Surrogate-model predictions for materials that may not exist:

ZrY6S8 [Fm-3m] | ML-r2SCAN | modulus of rigidity (G): 52 GPa